Neural-network predictions.

Task: estimate the ML-DFT-r2SCAN result for Sc11Lu14Nd3O42 in C2 (remark: without LO-TO splitting).
Answer: highest-frequency Γ mode without LO–TO splitting 655 cm⁻¹

Task: estimate the ML-DFT-r2SCAN result for InP2 in P2_1/c.
Answer: r2SCAN-calculated ε_inf 11.0